Estimated by a model fitted to DFT

At the ML-r²SCAN+rVV10 level, RuO₂ (110) covered by Ra (110) shows a work of interfacial separation of 2.9 J m-2.
At the ML-r²SCAN+rVV10 level, As₂Se₃ (010) covered by Ba₂ZrO₄ (001) shows a work of interfacial separation of 0.5 J m-2.
At the ML-r²SCAN+rVV10 level, Fe₃Si (111) covered by PtSn₂ (111) shows a work of interfacial separation of 2.8 J m-2.
At the ML-r²SCAN+rVV10 level, Cs₂TeBr₆ (111) covered by TaNi₂ (001) (remark: this method failed a lab check: work of separation) shows a work of interfacial separation of 1.1 J m-2.